Sr<sub>5</sub>La<sub>15</sub>RuRh<sub>3</sub> (R-3m, no. 166) / ML-r2SCAN, from the Fermi surface / ⟨ω<sub>p</sub>⟩: 1.8 eV
LaCaSn2 (P21/m) / ML-DFT (r2SCAN) / estimated E<sub>gap</sub>: 0.0 eV
interface of Al<sub>0.3125</sub>Ga<sub>0.6875</sub>As with Al<sub>0.1875</sub>Ga<sub>0.8125</sub>As<sub>0.8125</sub>P<sub>0.1875</sub> on a (001) GaAs substrate / ML-HSE06 with spin–orbit coupling (remark: this method failed a lab check) / VBO (Al<sub>0.3125</sub>Ga<sub>0.6875</sub>As − Al<sub>0.1875</sub>Ga<sub>0.8125</sub>As<sub>0.8125</sub>P<sub>0.1875</sub>): 0.0 eV
interface of InAs<sub>0.1875</sub>P<sub>0.8125</sub> with In<sub>0.125</sub>Al<sub>0.875</sub>As<sub>0.5625</sub>Sb<sub>0.4375</sub> on a (001) InP substrate / ML-HSE06 with spin–orbit coupling (remark: this method failed a lab check) / VBO (InAs<sub>0.1875</sub>P<sub>0.8125</sub> − In<sub>0.125</sub>Al<sub>0.875</sub>As<sub>0.5625</sub>Sb<sub>0.4375</sub>): -0.4 eV
amorphous Ge31Ga17Te52 / ML-r2SCAN+rVV10 (remark: a learned potential made the glass) / Young's modulus: 30 GPa
NaCa<sub>5</sub>P<sub>3</sub>O<sub>13</sub> (Cm, no. 8) / ML-PBE0 / formation enthalpy: -3.0 eV atom⁻¹
amorphous Mg30Sn2Se68 / ML-DFT (r2SCAN) (remark: a learned potential made the glass) / static relative permittivity: 11
sodium bis(oxalato)borate (Cm, no. 8) / ML-DFT (r2SCAN) (remark: without LO-TO splitting) / highest phonon wavenumber at q = 0 (without LO–TO splitting): 1832 cm⁻¹